Machine-learning estimates, not calculations

## hafnon (HfSiO4), Si_O-Ni_i complex
ML-estimated HSE06 results
association energy for Si_O(+4) + Ni_i(+2) → Si_O–Ni_i(+6): -0.74 eV

## monoclinic HfO<sub>2</sub> (No. 14), pair made of interstitial vanadium and S substituting for O
ML-HSE06 results
complex binding energy (S<sub>O</sub><sup>0</sup> + vanadium<sub>i</sub><sup>2-</sup> ⇌ (S<sub>O</sub>-vanadium<sub>i</sub>)<sup>2-</sup>, positive means attraction): 0.7 eV

## beta-Ga2O3 (C2/m), substitutional B on the Ga sublattice paired with Ca replacing a Ga atom
ML-estimated HSE06 results
fixed-charge binding energy for B_Ga(+1) + Ca_Ga(0) → B_Ga–Ca_Ga(+1): 0.98 eV

## molybdenite (MoS2) (P63/mmc), substitutional Al on the Mo sublattice paired with Be on the Mo site
ML-estimated HSE06 results
binding energy (positive if they attract) (Al_Mo(-1) + Be_Mo(0) → Al_Mo–Be_Mo(-1)): 0.8 eV

## diamond cubic Si (Fd-3m), Li_i defect immediately neighbouring one Cu atom in an interstitial position
estimated HSE06 results
charge-conserving binding energy for Cu_i(0) + Li_i(+1) + e⁻ → Cu_i–Li_i(0): 0.41 eV

## 4H-SiC, N_i-Na_i complex
ML-HSE06 results
neutral-state association energy: 2.45 eV

## zinc-blende InP, substitutional Sb on the In sublattice beside an As_In substitution
surrogate HSE06 results
equilibrium binding energy at mid-gap: 0.13 eV

## HfZrO4 (Pc), Hf on Zr's site next to Li on Zr's site, an ordered alloy
estimated HSE06 results
binding energy (positive if they attract) (Fermi level at the host's own trapped hole's level): 0.18 eV

## InGaZnO4 (P2/m), substitutional Ge on the Zn site in the first coordination shell of substitutional Mg on the In site, an ordered alloy
estimated HSE06 results
neutral binding energy: 3.14 eV

## α-Al2O3, Ca on Al's site next to S on O's site
estimated HSE06 results
binding energy associated with Ca_Al(+1) + S_O(+2) → Ca_Al–S_O(+3): 3.21 eV

## wurtzite BeO, Re_Be substitutional defect next to the Sc-on-Be substitution
estimated HSE06 results
defect-pair binding energy for Re_Be(-1) + Sc_Be(+1) → Re_Be–Sc_Be(0): 1.69 eV

## antiferrodistortive SrTiO3, H_i defect next to a single N atom replacing O
surrogate HSE06 results
neutral binding energy: 2.36 eV

## cubic Y2O3, substitutional P on the O sublattice paired with substitutional Si on the Y sublattice
ML-estimated HSE06 results
association energy for P_O(-1) + Si_Y(-1) → P_O–Si_Y(-2): 1.18 eV

## wurtzite GaN (P63mc), vacancy of N next to interstitial O
ML-estimated HSE06 results
binding energy at E_F = the valence band's top: 0.84 eV

## fluorite CeO2, complex of Si replacing a Ce atom and a V_O vacancy
surrogate HSE06 results
energy released by the reaction Si_Ce(0) + v_O(0) → Si_Ce–v_O(0): 0.44 eV

## monoclinic ZrO2, complex of Ta at a Zr site and a Te atom occupying an O site
ML-estimated HSE06 results
fixed-charge binding energy (q = +5): -0.43 eV

## rutile SnO2, hafnium on the tin site paired with a H_i interstitial
estimated HSE06 results
binding energy (positive if they attract) (Hf_Sn(0) + H_i(+1) → Hf_Sn–H_i(+1)): 0.15 eV

## anatase TiO2, Y on Ti's site next to interstitial Cl
ML-HSE06 results
charge-neutral pair binding energy: 2.14 eV

## Cu2O (Pn-3m), Cl at an O site paired with a C interstitial
ML-predicted HSE06 results
binding energy of the pair in charge state +1: 0.37 eV

## c-In2O3, Fe_i defect paired with Cl at a site normally held by O at nearest-neighbour distance
surrogate HSE06 results
binding energy (positive if they attract) (Fermi level at the conduction band's bottom): 0.01 eV

## wurtzite ZnO, Na_Zn-Sc_Zn complex
ML-estimated HSE06 results
binding energy (positive if they attract) (between neutral defects): 3.09 eV

## cubic GaP, nearest-neighbor pair of interstitial Mn and Te substituting for P
estimated HSE06 results
equilibrium binding energy at the conduction band's bottom: 0.51 eV

## rock-salt MgO, complex of indium on the magnesium site and a H_i interstitial
surrogate HSE06 results
fixed-charge binding energy (q = 0): 0.84 eV

## In0.5Ga0.5As, with In and Ga in alternate (001) planes (the real alloy is mostly random), single Be interstitial with a single Y atom replacing In as its nearest neighbour
estimated HSE06 results
charge-neutral pair binding energy: 0.13 eV

## β-Si3N4, substitutional Nb on the Si site paired with one N atom in place of a host Si atom at nearest-neighbour distance
ML-HSE06 results
binding energy (positive if they attract) (between neutral defects): 2.64 eV

## zinc-blende ZnS, interstitial nickel beside a beryllium interstitial
surrogate HSE06 results
binding energy (positive if they attract) (Be_i(0) + Ni_i(0) → Be_i–Ni_i(0)): 0.44 eV

## diamond (C), N_i interstitial beside a Pt_C substitution
surrogate HSE06 results
association energy for Pt_C(-1) + N_i(0) → Pt_C–N_i(-1): 3.19 eV

## orthorhombic Si2N2O, one Na atom in place of a host Si atom adjacent to a single K interstitial
ML-estimated HSE06 results
energy lowering upon pairing, Na_Si(-3) + K_i(+1) → Na_Si–K_i(-2): 2.89 eV

## α-quartz SiO2 (P3221), P_Si-S_O complex
ML-HSE06 results
pair binding energy at total charge +2: -1.28 eV

## h-BN (P63/mmc), nearest-neighbor pair of W in place of one B atom and As on the B site
ML-predicted HSE06 results
binding energy at E_F = the conduction band's bottom: 0.87 eV

## SiGe, ordered as zinc blende (the real alloy is random), P_Ge-Ni_i pair
surrogate HSE06 results
neutral binding energy: 0.13 eV

## quartz-type GeO2, complex of a single S atom replacing O and the In-on-Ge substitution at nearest-neighbour separation
surrogate HSE06 results
charge-neutral pair binding energy: 1.82 eV